According to ML-r²SCAN+rVV10, Ba6AlO2 [C2/m] has an interconnect figure of merit ρλ of 74 ×10⁻¹⁶ Ω m².

According to ML-r2SCAN, LaZnGa2Al [I-4m2] has an interconnect figure of merit ρλ of 23 ×10⁻¹⁶ Ω m².

According to ML-r2SCAN, SrCuFe [P63/mmc] has an interconnect figure of merit ρλ of 24 ×10⁻¹⁶ Ω m².

At the ML-r2SCAN level, Y2CuPt3 [P63/mmc] shows an interconnect figure of merit ρλ of 19 ×10⁻¹⁶ Ω m².

According to ML-r2SCAN, Sc2Pt4Al3Rh [P-4m2] has an interconnect figure of merit ρλ of 17 ×10⁻¹⁶ Ω m².

According to ML-r2SCAN, ScCoNiGa [F-43m] has an interconnect figure of merit ρλ of 16 ×10⁻¹⁶ Ω m².

At the ML-r2SCAN level, Sc3PtZn [Cmcm] shows an interconnect figure of merit ρλ of 22 ×10⁻¹⁶ Ω m².

According to ML-r2SCAN, NbCo3Al2 [P4/mmm] has an interconnect figure of merit ρλ of 15 ×10⁻¹⁶ Ω m².

According to ML-r2SCAN, V4AuC2As [P-6m2] has an interconnect figure of merit ρλ of 16 ×10⁻¹⁶ Ω m².

At the ML-r2SCAN level, Ni3Pt2Ga2 [Ibam] shows an interconnect figure of merit ρλ of 13 ×10⁻¹⁶ Ω m².

At the ML-r2SCAN level, Ta8V4Pd3S24 [Immm] shows an interconnect figure of merit ρλ of 74 ×10⁻¹⁶ Ω m².

At the ML-r2SCAN level, CaRh4Si6 [I-42m] shows an interconnect figure of merit ρλ of 35 ×10⁻¹⁶ Ω m².

At the ML-r2SCAN level, Ni18ZnGa11Al6 [P-62m] shows an interconnect figure of merit ρλ of 13 ×10⁻¹⁶ Ω m².

At the ML-r2SCAN level, CaSc6P2Pt [P-62m] shows an interconnect figure of merit ρλ of 30 ×10⁻¹⁶ Ω m².

At the ML-r2SCAN level, Ti3Ta2Al2 [C2/m] shows an interconnect figure of merit ρλ of 20 ×10⁻¹⁶ Ω m².

At the ML-r2SCAN level, Ti2Ni2Rh [P4/mbm] shows an interconnect figure of merit ρλ of 13 ×10⁻¹⁶ Ω m².

At the ML-r2SCAN level, neptunium monocarbide (NpC) [R3m] shows an interconnect figure of merit ρλ of 20 ×10⁻¹⁶ Ω m².

At the ML-r2SCAN level, Sr3Li10Ho15Ga8 [Immm] shows an interconnect figure of merit ρλ of 53 ×10⁻¹⁶ Ω m².

At the ML-r²SCAN+U level, Ag3CoF8 [C222] shows an interconnect figure of merit ρλ of 165 ×10⁻¹⁶ Ω m².

According to ML-r2SCAN, La2NiGa [P21/m] has an interconnect figure of merit ρλ of 23 ×10⁻¹⁶ Ω m².

According to ML-r2SCAN, Sc4Fe2IrZn [R-3m] has an interconnect figure of merit ρλ of 18 ×10⁻¹⁶ Ω m².

According to ML-r2SCAN, Sr3Sn2Rh2 [C2/m] has an interconnect figure of merit ρλ of 29 ×10⁻¹⁶ Ω m².

At the ML-r2SCAN level, CeOsSi [P4/nmm] shows an interconnect figure of merit ρλ of 21 ×10⁻¹⁶ Ω m².

At the ML-r²SCAN+rVV10 level, BaLaNi2Se2 [P-3m1] shows an interconnect figure of merit ρλ of 30 ×10⁻¹⁶ Ω m².